Machine-learning estimates, not calculations

Q: What does ML-estimated HSE give for a Li_Al-Nb_Al pair in AlN (aluminum nitride) (remark: shallow levels aren't counted)?
A: The (0/-1) CTL above the VBM is 4.03 eV.

Task: estimate the ML-predicted r²SCAN result for vacancy-assisted diffusion of substitutional Sc on Si sites in Si (silicon) (q=-1).
Answer: migration barrier 2.04 eV

Task: estimate the estimated HSE result for a B_Si-P_C pair in 3C-silicon carbide (#216) (remark: shallow levels aren't counted).
Answer: (+1/0) CTL above the VBM 0.05 eV

Task: estimate the surrogate HSE result for Lu on Hf's site next to P on Hf's site in HfO2 (Pca21).
Answer: association energy (energy released on pairing) for (Lu_Hf–P_Hf)⁻⁴ from Lu_Hf⁻¹ + P_Hf⁻³ -0.14 eV

Task: estimate the surrogate HSE result for a Sc_Si-V_Si pair in hafnon (hafnium silicate).
Answer: association energy (energy released on pairing) for (Sc_Si–V_Si)⁰ from Sc_Si⁰ + V_Si⁰ 1.17 eV

Q: What does surrogate HSE give for a Se_O-V_O pair in α-quartz silica?
A: The association energy (energy released on pairing) for (Se_O–V_O)⁻¹ from Se_O⁰ + V_O⁻¹ is 1.01 eV.

Q: What does surrogate HSE give for Se migration by the interstitial mechanism in ZrO2 (P21/c) (monoclinic, charge +6)?
A: The migration barrier is 2.65 eV.

Q: What does ML-estimated HSE give for an As_O-Alᵢ pair in alpha-alumina (remark: shallow levels aren't counted)?
A: The (+4/+3) CTL above the VBM is 1.47 eV.

Q: What does ML-HSE give for a Mo_Ga-Sr_Ga pair in GaN (gallium nitride)?
A: The association energy (energy released on pairing) for neutral defects is 2.53 eV.

Task: estimate the ML-estimated r²SCAN result for Co migration by the interstitial mechanism in BN (F-43m) (zinc-blende, charge 0).
Answer: migration barrier 0.88 eV

Task: estimate the ML-estimated HSE result for a B_C-Hᵢ pair in diamond (carbon) (remark: shallow levels aren't counted).
Answer: (0/-1) CTL below the CBM 1.48 eV

Task: estimate the estimated HSE result for a Mo_Si-Sn_Si pair in sinoite (disilicon dinitride oxide) (remark: shallow levels aren't counted).
Answer: (0/-1) CTL above the VBM 4.68 eV